According to ML-r2SCAN+U+rVV10, the (010) surface of Ni2HfO4 (Pnma) has an ionization potential of 5.81 eV.